| Compound | Space group | System | Theory | Remark | Result |
|---|---|---|---|---|---|
| DyCu3Si4O12 | Im-3 | - | ML-r2SCAN+U | - | bare plasma frequency ωpl 1.2 eV |
| interface between Ir (001) and YTaO4 (010) (M′-fergusonite structure) | - | - | ML-r2SCAN+rVV10 with HSE06 band edges | - | Schottky barrier to the conduction band 1.7 eV |
| (10-11)-oriented Sc4Co3 surface | R-3m | - | ML-DFT-r2SCAN | - | O adsorption energy (r2SCAN) -3.0 eV |
| CuBO3 | Pmma | - | ML-r2SCAN+U | - | K0 82 GPa |
| MgGeAs2 | I-42d | Al on Mg's site, in the growth that favours it most | ML-r2SCAN with HSE06 band edges | further charges may be stable | E_form (EF at midgap) 0.5 eV |
| SrZn2MoN4 | Pc | - | ML-r2SCANh | - | static εr 14 |
| GdUTe6 | Amm2 | - | ML-DFT-HSE06 | - | predicted electronic band gap 0.0 eV |
| Pd2Ag5Pt2 | P-1 | - | ML-DFT-r2SCAN | - | shear modulus G 43 GPa |
| CsTa3Tl6Se3S8 | Cmm2 | - | ML-r2SCAN and r2SCAN+rVV10 | - | optical permittivity ε_opt 5.5 |
| monolayer MoSe2 on WSi2(110) | - | - | ML-r2SCAN+rVV10 with HSE06 band edges | this method failed a lab check | Schottky barrier to the conduction band 0.6 eV |
| Hf15SnO32 | C2221 | - | ML-DFT-r2SCAN | - | optical permittivity ε_opt 4.5 |
| BaLaOAs | R3m | - | ML-DFT-r2SCAN | - | conduction-band effective mass 0.5 mₑ |
| Mg3Te2S | Cc | - | ML-r2SCAN+rVV10 | - | K0 45 GPa |
| Mn4AlV4O17 | P21/m | (10-1) surface | ML-r2SCAN+U+rVV10 | - | VBM depth below vacuum 6.6 eV |
| (102)-oriented ZrPt5Ga surface | P4/mmm | - | ML-RPBE | - | RPBE ΔE_ads(*N) 0.3 eV |
| (001)-oriented Y2MgSe4 surface | Pnma | from the bulk band edges | ML-r2SCAN+rVV10 | - | VBM depth below vacuum 6.3 eV |